Provenance: each value below was estimated by a machine-learned model emulating the named method, and none was calculated or measured. Some random noise has been added.

Within surrogate HSE06, the binding energy (cost of moving the two defects far apart, all species neutral) for the 1NN complex of one Co atom in place of a host Ge atom with an extra Zr atom between lattice sites in rutile GeO2 comes to 4.4 eV.
Within surrogate HSE06, the binding energy (neutral pair relative to its separate neutral parts, positive if bound) for a complex of one vanadium atom in place of a host Al atom and the F interstitial at nearest-neighbour separation in zinc-blende AlAs comes to 2.2 eV.
For a complex of one F atom in place of a host O atom and S substituting for O at nearest-neighbour separation in TiO2 (P42/mnm) (remark: all defects neutral), we find the surrogate HSE06 defect-pair binding energy to be 0.0 eV.
Applied to a pair of adjacent defects in GaP (F-43m) comprising an extra Li atom between lattice sites and an extra Co atom between lattice sites, surrogate HSE06 gives the neutral-pair binding energy (positive when the pair is more stable than its separate neutral parts) as 1.1 eV.
The surrogate HSE06 result for the binding energy (drop in energy from two distant neutral defects to one neutral pair) of a single Cd atom replacing Si immediately neighbouring one As atom in place of a host O atom in HfSiO4 (I41/amd) is 4.6 eV.
For the centre in zinc-blende ZnS resulting from the capture of interstitial H by the S vacancy, surrogate HSE06 gives the neutral complex binding energy as 3.4 eV.
